ML-hybrid DFT (HSE06) gives amorphous Al50Se29Y21 oxide (remark: a learned potential made the glass) a predicted E_g including tail states of 4.84 eV.
ML-r2SCAN+rVV10 predicts that Al(001) bonded to TiN(001) (rock salt type) (remark: this method failed a lab check) has a reversible work per unit area to separate the interface into two free surfaces of 1.39 J m⁻².
ML-RPBE gives rhombohedral Ti6MnGe(11-20) surface [R-3m, No. 166] a ΔE_Cl (RPBE) of -2.56 eV.
ML-r2SCAN+rVV10 gives trigonal Na3YP2(0001) surface [P-3m1, No. 164] an IP of 2.21 eV.
ML-DFT (r2SCAN) gives tetragonal Ti3Re2AuHg [I4mm, No. 107] a modulus of rigidity of 73 GPa.
ML-r2SCAN with HSE06 band edges gives Na vacancy in Na2YErO4 [R-3m] (in the growth that favours it most) (remark: further charges may be stable) a defect formation energy at mid-gap of -0.19 eV.
ML-r2SCAN+rVV10 gives monoclinic RbTlBr4 [P2_1/c, No. 14] a compression modulus of 12.3 GPa.
ML-DFT (r2SCAN) predicts that tetragonal Y5Rh2Sb(411) surface [I4/mcm, No. 140] has a workfunction of 3.11 eV.